Compound & Space group & Method & Plasma energy ħω_p [eV] \\
\hline
Sc$_{7}$TaSbO$_{7}$ & Imm2 & ML-r²SCAN & 2.20 \\